Machine-learning estimates, not calculations

compound; theory; remark; result
Pt (110) on top of RbTbSe2 (10-14); surrogate r²SCAN+rVV10; this method failed a lab check: work of separation; work of separation per unit area 1.6 J/m²
Re(0001) on ScB2(10−11) (aluminium diboride structure); surrogate r²SCAN+rVV10; this method has passed no lab check, and failed one on pairs that react; interface separation energy 3.89 J/m²
Rh (111)/Mo2N (001); surrogate r²SCAN+rVV10; this method has passed no lab check, and failed one on pairs that react; interface separation energy 4.15 J/m²
F-43m SiC(110) on Pnnm CaBr2(110); surrogate r²SCAN+rVV10; -; work of separation per unit area 0.49 J/m²
Au (111) on top of MoC (10-10); surrogate r²SCAN+rVV10; -; work of separation per unit area 2.42 J/m²
K2SiF6 (111) on top of InSb (111)A; surrogate r²SCAN+rVV10; -; work of separation per unit area 0.23 J/m²
YPt2 (110) on top of Nb3Sn (110); surrogate r²SCAN+rVV10; -; work of separation per unit area 5.3 J/m²
TiRe (110) on top of CuInTe2 (110); surrogate r²SCAN+rVV10; this method failed a lab check: work of separation; work of separation per unit area 2.41 J/m²
Fm-3m VH2(111) on I41md TaAs(101); surrogate r²SCAN+rVV10; -; work of separation per unit area 2.31 J/m²
SmRh (110) on top of SiGe (110); surrogate r²SCAN+rVV10; this method failed a lab check: work of separation; work of separation per unit area 2.58 J/m²
Sb (0001)/brookite-type TiO2 (001); surrogate r²SCAN+rVV10; this method failed a lab check: a work of adhesion's change between two substrates; interface separation energy 0.28 J/m²
ferroelectric orthorhombic HfO2 (110) on top of BaMgF4 (010); surrogate r²SCAN+rVV10; -; work of separation per unit area 1.14 J/m²
P4/nmm PrOBr(001) on F-43m CdS(110); surrogate r²SCAN+rVV10; -; work of separation per unit area 0.32 J/m²
Nb3Pt (100) on top of Mo (100); surrogate r²SCAN+rVV10; -; work of separation per unit area 4.95 J/m²
ZrIr3 (100) on top of YCu5 (10-10); surrogate r²SCAN+rVV10; -; work of separation per unit area 4.59 J/m²
SiO2 (001) [P41212] on top of InSe (0001) [P-6m2]; surrogate r²SCAN+rVV10; -; work of separation per unit area 0.54 J/m²
Be (10-11) on top of CdTe (110); surrogate r²SCAN+rVV10; this method failed a lab check: work of separation; work of separation per unit area 0.72 J/m²
Ta (100) on top of LuS (100); surrogate r²SCAN+rVV10; -; work of separation per unit area 2.05 J/m²
Pt2Ge3 (100) on top of ThNi2 (10-11); surrogate r²SCAN+rVV10; -; work of separation per unit area 2.87 J/m²
Ti6O (10-10) on top of W2C (010); surrogate r²SCAN+rVV10; -; work of separation per unit area 6.85 J/m²
Si (100) on top of Cu3TaSe4 (100); surrogate r²SCAN+rVV10; -; work of separation per unit area 0.73 J/m²
P-3m1 TiSe2(0001) on P4/mmm TiAlN2(001) [rock salt (100)]; surrogate r²SCAN+rVV10; -; work of separation per unit area 1.64 J/m²
TaSb2 (001) on top of SiO2 (101) [I-42d]; surrogate r²SCAN+rVV10; this method failed a lab check: work of separation; work of separation per unit area 2.54 J/m²
Ta3N5 (110) on top of ZnSnF6 (01-12); surrogate r²SCAN+rVV10; -; work of separation per unit area 0.94 J/m²